ML-r²SCAN+rVV10 with HSE06 band edges predicts that monolayer GaSe supported on ZrN(100) (remark: this method failed a lab check) has an electron barrier of 0.5 eV.
ML-r²SCAN gives the interchange of one Nb atom and one Ba atom in monoclinic BaF$_{7}$Nb (P2$_{1}$/m, #11) (charge: 0) an energy to exchange two nearby atoms of 5.7 eV.
ML-r²SCAN predicts that cubic Be$_{3}$Ga$_{2}$HgO$_{9}$Sn$_{2}$ (P2$_{1}$3, #198) has a hole mass of 7 m_e.
ML-HSE06 gives the ($\bar{1}$ 1 1) surface of triclinic Li$_{4}$O$_{5}$W (P$\bar{1}$, #2) (from the bulk band edges) an ionization potential of 7.4 eV.